Sr2Si3O8 (space group R-3) by ML-HSE -> Δn 0.013
RaAlCoTe4 (radium aluminum cobalt telluride) (space group P-1) by ML-r2SCAN+rVV10 -> E_coh with spin-orbit coupling 3.48 eV/atom
Co4Ni5Si (space group Cmmm) by ML-r²SCAN -> R_min at the reflectivity dip 57.8 %
film of Cd(0001) on MoSi-ended Mo3Si(001) (A15 structure) by ML-r2SCAN+rVV10 -> equilibrium interface separation d_eq 2.15 Å
Ca2V3O8(OH) (space group P21/m) by ML-r2SCAN+U shifted to the HSE06 gap -> predicted offset of the absorption onset above the band gap 0.065 eV
melt-quenched amorphous Ta15.8Al8.7Zr5.5Si2.3O67.8 by ML-r2SCAN with HSE06's shift (remark: a learned potential made the glass; this method failed a lab check) -> n(633 nm) 1.969
Li8TbFe7Co2O19 (space group Cm) by ML-r2SCAN+U shifted to the HSE06 gap -> ideal solar cell efficiency for a 0.5 μm thick absorber with direct absorption only 3.1 %
Cd3Al2O5Cl2 (space group P212121) by ML-r²SCAN -> r²SCAN energy gap without spin-orbit interaction 2.86 eV
junction between Cd0.625Zn0.375Se and Al0.3125Ga0.6875As0.625Sb0.375, (001) orientation, at the in-plane lattice constant of InP by ML-HSE06 with spin–orbit coupling -> predicted band gap E_g of Al0.3125Ga0.6875As0.625Sb0.375 1.11 eV
Ba2Au2SnAs (barium gold tin arsenide) (space group P-6m2) by ML-r2SCAN+rVV10 -> imaginary dielectric function ε_2 (interband only) at 2 eV 11.8
cubic perovskite strontium metasilicate, calcium-for-strontium substitution (CaSr) by ML-HSE (remark: further charges may be stable) -> E_c − ε(-/0) 0.01 eV
Ca2Zn5P3N2 (space group I4/mmm) by ML-r²SCAN -> magnetic moment 0.000 Bohr magnetons per atom